Learned estimates of DFT results for real and hypothetical materials (not simulated directly).

crystal; space group; system; method; remark; result
Sr3AlV3Fe3Si9; I-4, #82; -; ML-r2SCAN; -; electrical resistivity at 300 K 147 μΩ·cm
La16Cu16Si7Pd3; Pca2_1, #29; -; ML-r2SCAN; -; estimated energy band gap 0.00 eV
silicon yttrium boron oxide glass (Si0.69Y0.25B0.06O1.845); -; -; ML-r²SCAN+rVV10; a learned potential made the glass; Young's modulus (Y) 72 GPa
non-crystalline Mg23.7Si15.8La2.1O58.4; -; -; an ML model of a learned potential; -; mass density 3.01 g/cm³
α-LiFeO2-type LiInO2; -; -; ML-r2SCAN; -; clamped-ion permittivity ε∞ computed with the r2SCAN functional 3.90
single-layer SnSe2/Ru(10-11); -; -; ML-r²SCAN+rVV10 with HSE06 band edges; this method failed a lab check; barrier height ΦBn 0.37 eV
Ta8In2Ga3Bi3O32; P2_1/c, #14; -; ML-r2SCAN; -; hole effective mass mh* 5.5 m₀
Y37.2Mg2.1Zr2.1O52.3N6.5 glass; -; -; ML-r²SCAN+rVV10; a learned potential made the glass; mass density 5.02 g/cm³
Ti4ZnC2As; P-6m2; -; ML-r2SCAN; -; plasma frequency ωp 3.34 eV
CaSn2F6; P-1, #2; oxygen at the fluorine position, in the growth that favours it most; ML-r²SCAN+rVV10 with HSE06 band edges; further charges may be stable; E_form (EF at midgap) 0.69 eV
BAs(001) covered by Ru2B3; -; -; ML-r2SCAN; -; interface energy E_int 1.47 J/m^2
YGa2Fe2Cu5S10; P-1; -; ML-r2SCAN; -; modulus of rigidity (G) 27.8 GPa
silicon strontium aluminum oxide glass (Si0.46Sr0.43Al0.11O1.515); -; -; ML-r²SCAN with HSE06's shift; "a learned potential made the glass; this method failed a lab check"; estimated Tauc optical gap 5.96 eV
silicon magnesium aluminum tantalum oxide glass (Si0.51Mg0.31Al0.14Ta0.04O1.64); -; -; an ML model of a learned potential; -; mass density 2.80 g/cm³
ordered Cd0.5Zn0.5As2; P2_1/c, #14; cadmium-on-arsenic antisite, in the growth that favours it most; ML-r²SCAN with HSE06 band edges; further charges may be stable; E_form (EF at midgap) 1.58 eV
La2CuSiAs; P6_3/mmc, #194; -; ML-r2SCAN; -; formation energy per atom -1.10 eV/atom